{"formula": "Mg35Se(0001) slab", "sg": "P-6m2", "xc": "ML-r2SCAN", "energy of hydrogen adsorption with the regularized-restored SCAN (r²SCAN) functional [eV]": -0.2}
{"formula": "YbSiAs2", "sg": "I-42d", "case": "germanium on the arsenic site", "xc": "ML-r2SCAN+rVV10 with HSE06 band edges", "remark": "further charges may be stable", "acceptor ionization energy (0/-) [eV]": 0.4}